ML estimates for possibly hypothetical materials.

Mn2FeZnC (space group P4/mmm) by ML-r²SCAN -> ω_p 2.5 eV
amorphous Co59Hf19B14Si8 by ML-r²SCAN (remark: a learned potential made the glass; the modulus is about 15% above a fully relaxed glass's) -> tensile modulus 165 GPa
melt-quenched amorphous Se₀.₅₆Ga₀.₂₅Ge₀.₁₂As₀.₀₇ by ML-r2SCAN+rVV10 (remark: a learned potential made the glass) -> tensile modulus 31 GPa
Pd₅AlSb (space group P4/mmm, tetragonal), (100) slab by ML-r²SCAN -> WF 4.5 eV
ZrO₂–largely disordered Pb₃Al interface by ML-r²SCAN (remark: a learned potential made the glass; this method failed a lab check) -> effective work function 3.8 eV
WS₇F₄₈ (space group Im-3m, cubic) by ML-r²SCAN -> static relative permittivity 3.7
single-layer GaSe in contact with As(01-12) by ML-r2SCAN+rVV10 -> energy per unit area to separate the interface into unrelaxed slabs 0.3 J/m2
tetragonal SnO₂(110)/hexagonal La(0001) interface by ML-r2SCAN+rVV10 (remark: this method failed a lab check) -> work of interfacial separation 4.1 J/m2
Sc₃InSe₄ (space group Pm, monoclinic) by ML-r2SCAN+rVV10 -> ΔE_f -1.6 eV/atom
In0.3125Al0.6875As0.6875Sb0.3125/In0.375Al0.625As0.1875Sb0.8125 on ZnSe(001) by ML-HSE06 + spin-orbit coupling (remark: this method failed a lab check) -> valence band lineup (In₀.₃₁₂₅Al₀.₆₈₇₅As₀.₆₈₇₅Sb₀.₃₁₂₅ measured from In₀.₃₇₅Al₀.₆₂₅As₀.₁₈₇₅Sb₀.₈₁₂₅) -0.6 eV
Ca₇Sb₃O₂ (space group I4/mmm, tetragonal) by ML-r2SCAN+rVV10 -> estimated VBM–CBM gap 0.0 eV
Ti₂S (space group P-31m, trigonal) by ML-r²SCAN -> bulk modulus 155 GPa